Surrogate-model predictions

Formula, Theory, Remark, Result
rubidium oxide (110) [Fm3̄m] on an AgScO₂ (011̄2) [R3̄m] substrate, ML-predicted r²SCAN+rVV10, -, work per unit area to separate the interface into two free surfaces 1 J m-2
NbPd₃ (001) [I4/mmm] on a copper (110) [Fm3̄m] substrate, ML-predicted r²SCAN+rVV10, -, work per unit area to separate the interface into two free surfaces 3.69 J m-2
niobium-germanium (110) [Pm3̄n] on a zinc selenide (110) [F4̄3m] substrate, ML-predicted r²SCAN+rVV10, this method failed a lab check: work of separation, work per unit area to separate the interface into two free surfaces 2.13 J m-2
Pnma NiGe(001) on Pnnm CuSe2(010), ML-predicted r²SCAN+rVV10, -, work per unit area to separate the interface into two free surfaces 1.27 J m-2
Pt₂Te₃ (0001) [R3̄m] on a niobium digermanide (101̄1) [P6₂22] substrate, ML-predicted r²SCAN+rVV10, -, work per unit area to separate the interface into two free surfaces 1 J m-2
tungsten carbide (101̄1) [P6̄m2] on a hafnium (0001) [P6₃/mmc] substrate, ML-predicted r²SCAN+rVV10, -, work per unit area to separate the interface into two free surfaces 4.92 J m-2
P42/mnm TaO2(101) on P63/mmc Co(0001), ML-predicted r²SCAN+rVV10, -, work per unit area to separate the interface into two free surfaces 2.8 J m-2
lead titanate (100) [P4mm] on a mercuric fluoride (110) [Fm3̄m] substrate, ML-predicted r²SCAN+rVV10, -, work per unit area to separate the interface into two free surfaces 1.55 J m-2
nickel (111) bonded to aluminum fluoride (011̄2), ML-predicted r²SCAN+rVV10, this method failed a lab check: a work of adhesion's change between two substrates, reversible work per unit area to separate the interface into two free surfaces 0.43 J m-2
NbPd₃ (112) [I4/mmm] on a neodymium gallate (110) [Pnma] substrate, ML-predicted r²SCAN+rVV10, this method failed a lab check: work of separation, work per unit area to separate the interface into two free surfaces 2.17 J m-2
cobalt distannide (100) [I4/mcm] on a lanthanum ferrite (110) [Pnma] substrate, ML-predicted r²SCAN+rVV10, this method failed a lab check: work of separation, work per unit area to separate the interface into two free surfaces 0.97 J m-2
scandium diboride (101̄1) [P6/mmm] on a ruthenium diantimonide (110) [Pnnm] substrate, ML-predicted r²SCAN+rVV10, this method failed a lab check: work of separation, work per unit area to separate the interface into two free surfaces 2.23 J m-2